Output of a DFT surrogate.

Mg4ZnS5 (space group Ccc2) by ML-DFT (r2SCAN) => lattice contribution to the thermal conductivity at 300 K (directional average, single isotope per element, r2SCAN + BTE) 15 W/(m·K)